These calculated values have been blurred a little, so none is exact.

If you need the electron barrier for the Pt5Ga3/InAs (110) metal-semiconductor junction (remark: this method failed its lab check), approximate r²SCAN with HSE06 band edges gives -0.2 eV.
Going by approximate r²SCAN+rVV10 with HSE06 band edges, the valence offset (film less substrate) for the AlGaAs2 (100) [zincblende (110)]/Mg2Ge (111) interface should be about -0.56 eV.
The approximate HSE06 segregation energy (from the interior of GaSb) for Be in place of Ga at the interface of InAs on GaSb(001) (1.33×10¹⁴ per cm²) is 0.0 eV.
The approximate r²SCAN (VASP, relaxed) segregation energy from the bulk for substitutional Se on Si site 2 (3 Ge and 1 Si neighbors) in layer 5 of the a-Ti0.33(Si,Ge)0.67/Si0.5Ge0.5 interface (sample 4) is -0.23 eV.
Approximate HSE06 | interstitial Na at the Si/Si0.75Ge0.25(001) interface (1.66×10¹⁴ per cm²) (remark: the alloy is an ordered stand-in) | segregation energy (from the interior of Si0.75Ge0.25) | about 0.09 eV
Checked the approximate r2SCAN segregation energy at the deepest site for F in Co at 700 K and got about -2.05 eV.
The approximate r2SCAN prediction for the energy relative to the main interface site (in place of As, in the first atomic layer of GaAs) of carbon substituted for arsenic at the interface of Al0.5Ga0.5As grown on GaAs(001) (1.56×10¹⁴ per cm²) is about 0.14 eV.
